# ML estimates for possibly hypothetical materials (not calculations)

Formula & Space group & Functional & Predicted band-gap energy [eV] \\
\hline
ZnZrN2 & P-4m2 & ML-hybrid DFT (HSE06) & 3.11 \\